# Properties predicted by machine learning for real and hypothetical materials (not calculations)

With ML-r2SCAN meta-GGA, we obtain for GaNd3As4 [R3] a static dielectric constant of 27.8.

Calculations on amorphous Nb41Al39Hf20 oxide with ML-r2SCAN+rVV10 (remark: a learned potential made the glass) yield a Young's modulus of 113 GPa.

With an ML model of an optimally tuned hybrid with spin-orbit coupling, we obtain for ordered NaNbSe<sub>1.5</sub>S<sub>0.5</sub> [P3m1] a predicted band gap of 0.99 eV.

With ML-HSE06 hybrid DFT, we obtain for Ag2Zn3GeP4 [Cm] a predicted band gap of 0.00 eV.

Calculations on the Ba<sub>3</sub>P<sub>2</sub>O<sub>8</sub> (11-20) surface [R-3c] with ML-r2SCAN meta-GGA yield an ionization energy of 5.44 eV.

With ML-r2SCAN+rVV10, we obtain for amorphous 66SiO<sub>2</sub>–34SrO (mol%) (remark: a learned potential made the glass) a Young's modulus of 62 GPa.

Calculations on Pm-3m PrCd(110) on P4/nbm BaAl2Te4(100) with ML-r2SCAN+rVV10 with HSE06 band edges (remark: this method failed a lab check; 4f levels left out) yield an electron barrier of 0.15 eV.

Calculations on amorphous Zn44As29Hf27 oxide with ML-r2SCAN+rVV10 (remark: a learned potential made the glass) yield a formation energy of -2.28 eV/atom.

With an ML model of the study of a defect (r2SCAN, against HSE06's band edges), we obtain for Cl<sub>S</sub> in MgSc<sub>2</sub>S<sub>4</sub> [Cmc2<sub>1</sub>] (remark: further charges may be stable) a defect's formation energy in mid-gap, under the growth that favours it of -0.51 eV.

With ML-r2SCAN+rVV10 with HSE06 band edges, we obtain for the ZnGeO<sub>3</sub>(0001) [R-3]/KNbO<sub>3</sub>(010) [Amm2] heterojunction a valence offset (film less substrate) of 0.39 eV.

With ML-r2SCAN+rVV10, we obtain for Va<sub>Se</sub><sup>×</sup> in BiYSe<sub>3</sub> [Ama2] (Se-rich) a formation energy of 2.34 eV.

With ML-r2SCAN meta-GGA, we obtain for the BaTa<sub>2</sub>O<sub>6</sub> (100) surface [Pbam] an ionization energy of 6.06 eV.

With ML-r2SCAN+rVV10, we obtain for Pm-3m NdB6(111) on Fm-3m HfN(100) (remark: this method failed a lab check) a work of separation of 1.79 J/m².

Calculations on P63/mcm Mn5Ge3(0001) on C2/m Ga2O3(100) with ML-r2SCAN+rVV10 with HSE06 band edges (remark: this method failed a lab check) yield an electron barrier of 0.11 eV.

With ML-r2SCAN+rVV10 with HSE06 band edges, we obtain for the KNiF<sub>3</sub>(100) [Pm-3m]/Ga<sub>2</sub>O<sub>3</sub>(100) [C2/m] heterojunction a valence offset (film less substrate) of -0.33 eV.

With ML-r2SCAN meta-GGA, we obtain for amorphous As<sub>19</sub>Sb<sub>9</sub>Ge<sub>12</sub>Se<sub>60</sub> (remark: a learned potential made the glass) a static dielectric constant of 11.6.

Calculations on TiTe<sub>2</sub>/monolayer GaSe with ML-r2SCAN+rVV10 yield a unrelaxed work of separation of 0.25 J/m².

With ML-r2SCAN with HSE06 band edges, we obtain for VCoSi on AlGaN2(0001) (remark: this method failed a lab check) an electron barrier of 1.27 eV.

Calculations on Eu<sub>4</sub>Y<sub>2</sub>Os<sub>6</sub>O<sub>21</sub> [Fd-3m] with ML-r2SCAN+U (remark: without LO-TO splitting) yield a highest zone-center phonon of 730 cm⁻¹.

With ML-r2SCAN+rVV10, we obtain for Ca6AsP2I3 [C2/m] a predicted band gap of 1.87 eV.

With ML-r2SCAN0, we obtain for K<sub>4</sub>PaNb<sub>3</sub>O<sub>12</sub> [Cm] (remark: without LO-TO splitting) a highest zone-center phonon of 906 cm⁻¹.

With ML-r2SCAN meta-GGA, we obtain for GaMnZn<sub>2</sub> [I4/mmm] a predicted band gap of 0.00 eV.

Calculations on C8H7CuF3N4O4S [Cc] with ML-r2SCAN meta-GGA yield an electronic permittivity by r2SCAN of 2.78.

Calculations on the Mo<sub>31</sub>Ga (331) surface [Fm-3m] with ML-r2SCAN meta-GGA yield a surface energy of 3.15 J/m².